Approximate values from a learned model for possibly hypothetical materials (not simulated directly)

When glassy 41Y<sub>2</sub>O<sub>3</sub>·23Al<sub>2</sub>O<sub>3</sub>·21.3TiO<sub>2</sub>·14.8SiO<sub>2</sub> is calculated with ML-DFT-r2SCAN (remark: a learned potential made the glass), the formation energy is -3.44 eV/atom. When glassy 82.7SiO<sub>2</sub>·11.7Al<sub>2</sub>O<sub>3</sub>·5.6SrO is calculated with ML-DFT-r2SCAN (remark: a learned potential made the glass), the formation energy is -2.98 eV/atom. We ran ML-DFT-r2SCAN on amorphous Si74Y26 oxynitride with 37% N (remark: a learned potential made the glass) and found that its formation energy is -2.39 eV/atom. When amorphous As78Mg22 oxynitride with 14% N is calculated with ML-DFT-r2SCAN (remark: a learned potential made the glass), the formation energy is -1.85 eV/atom. We ran ML-DFT-r2SCAN on glassy Si<sub>0.51</sub>Al<sub>0.41</sub>La<sub>0.08</sub>O<sub>0.877</sub>N<sub>0.585</sub> (remark: a learned potential made the glass) and found that its formation energy is -2.27 eV/atom. We ran ML-DFT-r2SCAN on glassy Si<sub>0.42</sub>Mg<sub>0.32</sub>La<sub>0.26</sub>O<sub>1.127</sub>N<sub>0.282</sub> (remark: a learned potential made the glass) and found that its formation energy is -2.76 eV/atom. We ran ML-DFT-r2SCAN on glassy 32.4Ta<sub>2</sub>O<sub>5</sub>·56.1SiO<sub>2</sub>·11.5La<sub>2</sub>O<sub>3</sub> (remark: a learned potential made the glass) and found that its formation energy is -3.08 eV/atom. We ran ML-r²SCAN+D3 on glassy Si<sub>9</sub>As<sub>36</sub>Se<sub>14</sub>S<sub>41</sub> (remark: a learned potential made the glass) and found that its formation energy is -0.18 eV/atom.